Crystal	Functional	Remark	Result
amorphous 29.2Ta₂O₅·24.6Al₂O₃·46.2HfO₂	ML-DFT-r2SCAN	a learned potential made the glass	zero-frequency dielectric constant 15
film of orthorhombic BaPdS₂(110) on rhombohedral RbErO₂(101̄4)	ML-r2SCAN+rVV10	this method failed a lab check	work of separation 0.5 J m⁻²